compound, space group, case, theory, remark, result
"HgMgS (Hg content 62.5%)/In₀.₃₇₅Al₀.₅Ga₀.₁₂₅As heterojunction, coherently strained to (110)-oriented In₀.₁₂₅Al₀.₈₇₅P", -, -, ML-HSE06 + spin-orbit coupling, this method failed a lab check, valence band offset (Hg₀.₆₂₅Mg₀.₃₇₅S relative to In₀.₃₇₅Al₀.₅Ga₀.₁₂₅As) -1.02 eV
rhombohedral TiSnB₂Se₆, "R-3, #148", -, ML-HSE06, -, electronic part of the relative permittivity (εel) 11.3
rhombohedral copper aluminum oxide (01-12)/tetragonal barium tritelluride (001) interface, -, -, ML-r2SCAN+rVV10, this method failed a lab check, work of separation 0.39 J/m2
Tc₃Si/a-Al₂O₃ interface, -, -, ML-r2SCAN, a learned potential made the glass; this method failed a lab check, effective work function 4.24 eV
orthorhombic BaNiSi₃, "Cmcm, #63", (001) face, ML-r2SCAN, -, work function Φ 2.74 eV
orthorhombic Zn₉P₂Se₆, "Imm2, #44", -, ML-G0W0 with spin-orbit coupling, -, estimated energy band gap 1.95 eV
BaMnP2O7, P-1, -, ML-HSE06, -, electronic part of the relative permittivity (εel) 2.75
Y4Ge3PbS14, C2/c, -, ML-r2SCAN, -, static relative permittivity 18.3
monoclinic erbium oxyhydroxide, -, (010) face, ML-r2SCAN+rVV10, -, surface energy σ 0.83 J/m2
HoY, Pm-3m, (110) surface, ML-RPBE, -, CO adsorption energy (RPBE) -2.56 eV
triclinic Sr₃Be₂Sn₆Pt₃N₁₃, "P1, #1", -, ML-HSE06, -, estimated energy band gap 0.35 eV
LiLaAlP5O16, C2/c, -, ML-r2SCAN, -, static relative permittivity 7.1
CuPd(110) on SrSnO3(001) (orthorhombic perovskite structure), -, -, ML-r2SCAN+rVV10, this method failed a lab check, work of separation 1.57 J/m2
DyS, P63/mmc, -, ML-r2SCAN, 4f levels left out, estimated energy band gap 0.00 eV
Hg in Ni at 550 K, -, -, ML-r2SCAN, -, grain boundary segregation free energy -0.81 eV
orthorhombic Cs₂HgGe, "Cmcm, #63", temperature: 300, ML-r2SCAN, -, direction-averaged phonon thermal conductivity of the isotopically pure crystal at 300 K from the Boltzmann transport equation with r2SCAN 0.42 W m-1 K-1
tetragonal copper gallium diselenide (110) with a hexagonal gallium nitride (10-10) overlayer, -, -, ML-r2SCAN+rVV10 with HSE06 band edges, -, valence band offset (GaN relative to CuGaSe₂) -1.35 eV
CaPr2Zn2O6, I4/mmm, "(101) surface, from the bulk band edges", ML-HSE06, 4f levels left out, ionization potential (IP) 5.05 eV
tetragonal CaSc₈Pt₁₀, "I4/m, #87", (211) face, ML-r2SCAN, -, surface energy σ 1.33 J/m2
I41md NbP(101) on I41/amd TaBO4(110), -, -, ML-r2SCAN+rVV10 with HSE06 band edges, this method failed a lab check, φBn 1.13 eV
La5Si3 on BeTe(001), -, -, ML-r2SCAN, -, interface energy E_int -1.10 J/m2
a-Ga₀.₂₂Ge₀.₃₃Se₀.₄₅, -, -, ML-r2SCAN+rVV10, a learned potential made the glass, density 4.91 g/cc
orthorhombic Mn₂FeRuO₆, "Ibca, #73", (110) face, ML-r2SCAN+U+rVV10, -, surface energy σ 1.40 J/m2
Na4Pt5O12, Ccce, -, ML-r2SCAN, -, effective mass (holes) 3.7 m₀